Predictions of a model fitted to DFT for known or invented materials

With ML-r²SCAN, we obtain for amorphous Al0.53B0.33Zr0.14O1.57 (remark: a learned potential made the glass) an ε(0) of 9.

With ML-r²SCAN, we obtain for amorphous S16Sb7Se77 (remark: a learned potential made the glass) an ε(0) of 9.

With ML-r²SCAN, we obtain for amorphous Ge67B22Zr11 oxynitride with 49% N (remark: a learned potential made the glass) an ε(0) of 10.

With ML-r²SCAN, we obtain for amorphous Y36Hf26La19B19 oxide (remark: a learned potential made the glass) an ε(0) of 18.

With ML-r²SCAN, we obtain for amorphous P73Si17Al10 oxide (remark: a learned potential made the glass) an ε(0) of 4.5.

Calculations on amorphous Ta0.76La0.24O2.26 with ML-r²SCAN (remark: a learned potential made the glass) yield an ε(0) of 20.

With ML-r²SCAN, we obtain for amorphous La0.58Ti0.42OxNy (N/(N+O) = 0.28) (remark: a learned potential made the glass) an ε(0) of 26.

Calculations on amorphous Si0.93N0.07 (2.321 g/cm3) with ML-r²SCAN (remark: a learned potential made the glass) yield an ε(0) of 17.

With ML-r²SCAN, we obtain for amorphous Ba51Al49 oxide (remark: a learned potential made the glass) an ε(0) of 13.

Calculations on amorphous Y0.63Al0.2Si0.17OxNy (N/(N+O) = 0.39) with ML-r²SCAN (remark: a learned potential made the glass) yield an ε(0) of 17.

With ML-r²SCAN, we obtain for amorphous H44N9O10Si37 (2.322 g/cm3) (remark: a learned potential made the glass) an ε(0) of 8.

With ML-r²SCAN, we obtain for amorphous Nb0.69La0.31O2.19 (remark: a learned potential made the glass) an ε(0) of 23.

Calculations on amorphous Ge34In14Te52 with ML-r²SCAN (remark: a learned potential made the glass) yield an ε(0) of 28.

Calculations on amorphous Ge18Hf21Sb43Se18 with ML-r²SCAN (remark: a learned potential made the glass) yield an ε(0) of 28.

Calculations on amorphous Si77La11B7Ba5 oxide with ML-r²SCAN (remark: a learned potential made the glass) yield an ε(0) of 6.1.

With ML-r²SCAN, we obtain for amorphous Al73Ti18Si9 oxide (remark: a learned potential made the glass) an ε(0) of 10.

With ML-r²SCAN, we obtain for amorphous Si64Al25B11 oxide (remark: a learned potential made the glass) an ε(0) of 4.4.

Calculations on amorphous Si73Al27 oxynitride with 77% N with ML-r²SCAN (remark: a learned potential made the glass) yield an ε(0) of 9.

With ML-r²SCAN, we obtain for amorphous Zn64Ti20Ni16 oxide (remark: a learned potential made the glass) an ε(0) of 16.

Calculations on amorphous Ca53Ag47 oxynitride with 28% N with ML-r²SCAN (remark: a learned potential made the glass) yield an ε(0) of 17.

Calculations on amorphous Ti0.62Hf0.33Bi0.05O1.975 with ML-r²SCAN (remark: a learned potential made the glass) yield an ε(0) of 26.

Calculations on amorphous Si0.89Sr0.11OxNy (N/(N+O) = 0.67) with ML-r²SCAN (remark: a learned potential made the glass) yield an ε(0) of 8.

With ML-r²SCAN, we obtain for amorphous Hf76Ge18Al6 oxide (remark: a learned potential made the glass) an ε(0) of 16.

With ML-r²SCAN, we obtain for amorphous Hf0.74B0.26OxNy (N/(N+O) = 0.85) (remark: a learned potential made the glass) an ε(0) of 22.

With ML-r²SCAN, we obtain for amorphous Si51Hf33Fe16 oxide (remark: a learned potential made the glass) an ε(0) of 8.

With ML-r²SCAN, we obtain for amorphous Pb0.78Ti0.22O1.22 (remark: a learned potential made the glass) an ε(0) of 22.

Calculations on amorphous B48Ga19S22Se11 with ML-r²SCAN (remark: a learned potential made the glass) yield an ε(0) of 12.

Calculations on amorphous Zr0.55La0.21Ti0.15Si0.09O1.895 with ML-r²SCAN (remark: a learned potential made the glass) yield an ε(0) of 22.

With ML-r²SCAN, we obtain for amorphous Si0.63K0.37OxNy (N/(N+O) = 0.5) (remark: a learned potential made the glass) an ε(0) of 8.

Calculations on amorphous Ti51Nb27Al22 oxide with ML-r²SCAN (remark: a learned potential made the glass) yield an ε(0) of 23.

Calculations on amorphous La0.5Si0.39Mg0.11OxNy (N/(N+O) = 0.26) with ML-r²SCAN (remark: a learned potential made the glass) yield an ε(0) of 18.

With ML-r²SCAN, we obtain for amorphous Ca0.79La0.21O1.105 (remark: a learned potential made the glass) an ε(0) of 16.